Machine-learning estimates, not calculations

surrogate HSE06 run on sapphire (Al2O3), defect pair of an I dopant on an O site and a Ta dopant on an Al site (remark: shallow levels aren't counted) finished: E(+3/+2) - E_VBM = 4.17 eV
ML-predicted HSE06 run on diamond cubic Si in Fd-3m, S on Si's site next to interstitial Co (remark: shallow levels aren't counted) finished: E_CBM - E(+1/0) = 0.13 eV
ML-HSE06 run on wurtzite GaN in P63mc, interstitial Be next to interstitial N (remark: shallow levels aren't counted) finished: E(+3/+2) - E_VBM = 0.14 eV
surrogate HSE06 run on 4H-SiC in P6_3mc, defect pair of a Be dopant on a Si site and a vanadium dopant on a C site (remark: shallow levels aren't counted) finished: E(+2/+1) - E_VBM = 0.26 eV
surrogate HSE06 run on ZnGaInO4 in P2/m, defect pair of a F dopant on an O site and a Hf dopant on a Zn site, alloy with ordered site occupancy finished: E_bind (energy released on pairing) for neutral pair from neutral constituents = -0.69 eV
estimated HSE06 run on h-BN, defect pair of a Be dopant on a B site and a Sc dopant on a B site finished: E_bind (energy released on pairing) for Be_B^{0} + Sc_B^{+1} -> (Be_B-Sc_B)^{+1} = 1.3 eV
ML-r2SCAN run on Al5Y3O12 in Ia-3d, interstitial W diffusion, garnet, charge state +6 finished: migration barrier = 1.99 eV
ML-predicted HSE06 run on zinc-blende SiGe in F-43m, defect pair of a Bi dopant on a Ge site and a Sc dopant on a Ge site, alloy with ordered site occupancy finished: E_bind (energy released on pairing) for neutral pair from neutral constituents = 1.41 eV